Estimated by a model fitted to DFT

MgO (Fm-3m), Lu_Mg-P_Mg pair by ML-estimated HSE06 (remark: shallow levels aren't counted) → transition level above valence band (+2/0) 4.76 eV
HfZrO4 (Pc), I substituting for O in the first coordination shell of a single Y atom replacing Zr, an ordered alloy by ML-estimated HSE06 (remark: shallow levels aren't counted) → E(+4/+2) − E_VBM 0.75 eV